Estimates from a network trained on simulations for real and hypothetical materials (not simulated directly).

Q: What does ML-r²SCAN+rVV10 give for a (021)-oriented TlNbI3BrF2 surface (space group P1)?
A: The surface energy is 0.15 J/m2.

Q: What does ML-r²SCAN+rVV10 with HSE06 band edges give for GeS monolayer on a ZrC(100) electrode (remark: this method failed a lab check)?
A: The electron barrier is 1.21 eV.

Task: estimate the ML-r²SCAN+rVV10 with HSE06 band edges result for I4/m Ti5Te4(110) on R-3m Ba2NF(10-14) (remark: this method failed a lab check).
Answer: electron barrier 0.29 eV

Task: estimate the ML-r²SCAN+D3 result for amorphous Sb0.33S0.3Ge0.21Ga0.16 (remark: a learned potential made the glass).
Answer: formation energy -0.19 eV/atom

Task: estimate the ML-r2SCAN result for a (10-1)-oriented LiTlP2O7 surface (space group P21).
Answer: surface energy 0.62 J/m2

Q: What does ML-r2SCAN give for Sr2Zn2O2SeS (space group P3m1) (at a temperature of 300 K)?
A: The isotopically pure lattice thermal conductivity is 4.9 W/(m K).

Q: What does ML-r²SCAN+rVV10 give for a film of Cu(001) on TiAl-terminated Ti3AlC(001) (remark: this method failed a lab check)?
A: The work of separation is 3.21 J/m².

Task: estimate the ML-r²SCAN+rVV10 with HSE06 band edges result for a BaI2(001)/CuGaSe2(101) stack.
Answer: valence offset (film less substrate) -1.11 eV

Q: What does ML-RPBE give for the (010) surface of Y4InC3P2 (space group Pnma)?
A: The adsorption energy of H by RPBE is -0.54 eV.

Task: estimate the ML-r²SCAN+U result for Zn2SnO4 (zinc orthostannate) (space group Pnma) (at a temperature of 300 K).
Answer: isotopically pure lattice thermal conductivity 8.3 W/(m K)

Task: estimate the ML-r2SCAN result for Ca2GaZn7 (space group P4mm).
Answer: estimated band gap 0.00 eV

Q: What does ML-r²SCAN+U give for BaZnMn2F8 (space group P2/m) (remark: without LO-TO splitting)?
A: The top optical phonon is 464 cm-1.

Q: What does ML-r2SCAN give for Ti5ZnGa3 (space group P63/mcm)?
A: The plasma frequency is 2.30 eV.

Q: What does an ML model of the study of adsorption in HSE06+D4 (starting from r²SCAN's structures) give for a (017)-oriented Mg2Ni2Al surface (space group Immm)?
A: The adsorption energy of HCOO by HSE06+D4 is -3.05 eV.

Q: What does ML-r2SCAN give for a neutral Si vacancy in ZnSiSb2 (space group I-42d) (Si-rich)?
A: The defect formation energy is 1.46 eV.

Q: What does ML-r²SCAN+U give for GaFe2BO6 (space group Cm)?
A: The bulk modulus is 174 GPa.

Task: estimate the ML-r²SCAN+rVV10 result for P4/mmm MnIr(112) on Cmcm La3TaO7(110) (remark: this method failed a lab check).
Answer: work of separation 1.76 J/m²

Q: What does ML-r2SCAN give for CoNb4Se8 (space group P63/mmc)?
A: The bulk modulus is 69 GPa.

Q: What does ML-r2SCAN give for the (201) surface of MnNi2O4 (space group Pnma)?
A: The surface energy is 1.43 J/m2.

Q: What does an ML model of the study of adsorption in HSE06+D4 (starting from r²SCAN's structures) give for a (103)-oriented Sr4As2O surface (space group I4/mmm)?
A: The adsorption energy of CH3 by HSE06+D4 is 0.66 eV.

Q: What does ML-r2SCAN give for Cd in the W matrix (T = 650 K)?
A: The free energy of segregation to grain boundaries is -1.44 eV.

Task: estimate the ML-r²SCAN and r²SCAN+rVV10 result for CaAgScTe3 (space group P21/m).
Answer: static permittivity 18.8

Task: estimate the ML-r²SCAN+rVV10 result for amorphous Si0.52Se0.41In0.07 (remark: a learned potential made the glass).
Answer: density 3.55 g/cm³

Task: estimate the ML-r2SCAN result for largely disordered Hf3Cr on amorphous ZrO2 with 2 O/nm² between them (remark: a learned potential made the glass; this method failed a lab check).
Answer: effective work function 3.56 eV

Q: What does ML-r2SCAN give for HoNiAl4 (space group Cmcm)?
A: The bulk modulus is 103 GPa.

Q: What does ML-PBEsol give for a (001)-oriented Mg2AgAuAs2 surface (space group Pm)?
A: The surface energy is 0.64 J/m2.

Task: estimate the ML-r²SCAN+rVV10 result for ZrS3 monolayer on an Ir(110) electrode.
Answer: unrelaxed work of separation 3.42 J/m²

Task: estimate the ML-r2SCAN result for a-HfO2 with a ReTc overlayer (remark: a learned potential made the glass; this method failed a lab check).
Answer: effective work function 4.08 eV

Q: What does ML-HSE06 give for a Li interstitial defect (Li_i) in tetragonal beta-bismuth oxide (remark: further charges may be stable)?
A: The transition level above valence band (+1/0) is 2.69 eV.

Task: estimate the ML-HSE06 with spin–orbit coupling result for the interface of In0.3125Ga0.6875As with In0.3125Al0.6875As, (001) orientation, at the in-plane lattice constant of InAs0.625P0.375 (remark: this method failed a lab check).
Answer: hole barrier from the first layer into the second 0.36 eV

Q: What does ML-r2SCAN give for Ba2La4Tl3Au3Se12 (space group Cmcm)?
A: The mean lattice thermal conductivity with one isotope of each element at 300 K by the Boltzmann equation in r2SCAN is 0.47 W/(m K).

Q: What does ML-r²SCAN+U give for Sr3Mg3Mn2Ni6O16 (space group Cmcm) (remark: without LO-TO splitting)?
A: The top optical phonon is 701 cm-1.